Estimates, from a fitted model

# ML-estimated Young modulus [GPa]; ML-estimated Debye temperature [K]; ML-estimated melting point [kelvin]
LaV3C (lanthanum vanadium carbide), 153 333 1843
Fe0.97Co0.03NiGe (iron cobalt nickel germanide), 167 361 1255
Ta0.8Ti0.2C0.93 (tantalum titanium carbide), 515 630 3793
CaFeSb (calcium iron antimonide), 79 258 1434
CsAsSrSe4, 22.6 150 940
Mo0.5Cr0.5N0.97 (molybdenum chromium nitride), 446 665 1999
Ti2Zr3C1.9In0.1N3, 402 681 2846
Ti-In compound Ti0.9In0.1, 130 372 1671
In5Ag3Cl2O8, 75 261 1432
Bi2Sn2S7, 53 217 990
Zr0.9Nb0.1C (zirconium niobium carbide), 413 704 3487
Sr2TaLaO6, 156 383 2550
AlFe3O (aluminum iron oxide), 245 509 1570
NaCoC2 (sodium cobalt carbide), 96 428 1223
Co-Pd compound Co0.6Pd1.4, 178 329 1556
K3CoN2, 33.5 246 918